Approximate values from a learned model for real and hypothetical materials (not first-principles results):

ML-r²SCAN+rVV10 and r²SCAN run on Au1 Cl9 Cs2 Na1 Nb1 (R3m) finished: effective LO phonon energy ħω_LO = 19.2 meV
ML-r2SCAN run on Ba3 Nd2 O6 (I4/mmm) finished: effective LO phonon energy ħω_LO = 44.8 meV
ML-r²SCAN+rVV10 and r²SCAN run on O1 Se1 Sr2 (P4/nmm) finished: effective LO phonon energy ħω_LO = 33.4 meV
ML-r²SCAN+rVV10 and r²SCAN run on Ag2 S1 Si1 Sr1 Te3 (P1) finished: effective LO phonon energy ħω_LO = 15.5 meV
ML-r2SCAN run on Al3 Au1 Ca2 O12 Re1 Sc1 (P-1) finished: effective LO phonon energy ħω_LO = 65.7 meV
ML-r²SCAN+rVV10 and r²SCAN run on RbCeAuSe3 (Cmcm) finished: effective LO phonon energy ħω_LO = 17.7 meV
ML-r2SCAN run on Al1 B3 Ca1 O7 (Cmme) finished: effective LO phonon energy ħω_LO = 78.1 meV
ML-r²SCAN+rVV10 and r²SCAN run on Ba2 Se5 Tl1 Y1 (Cmc2_1) finished: effective LO phonon energy ħω_LO = 19.6 meV
ML-r2SCAN run on Bi1 F4 Li1 (P4/mmm) finished: effective LO phonon energy ħω_LO = 51.1 meV
ML-r2SCAN run on La2ZnHfO6 (P21/c) finished: effective LO phonon energy ħω_LO = 64.6 meV
ML-r2SCAN run on Li1 Se7 Si1 Y3 (P6_3) finished: effective LO phonon energy ħω_LO = 26.6 meV
ML-r2SCAN run on Ca1 Gd2 Hf1 O6 (R3) finished: effective LO phonon energy ħω_LO = 69.7 meV